Estimates, from a fitted model

# ML-estimated index of refraction
Ca4SrGe2N6: 2.3
CsEuS2O6: 1.7
sodium strontium oxide Na0.15Sr0.85O: 1.8
sodium zirconium praseodymium oxide NaZrPrO4: 2.0
lead cadmium fluoride Pb0.7Cd0.3F2 [Fm-3m]: 1.7
erbium gadolinium oxide ErGdO3: 2.0
EuSrSe2O6: 1.8
cadmium bismuth sulfide Cd3Bi4S9: 3.4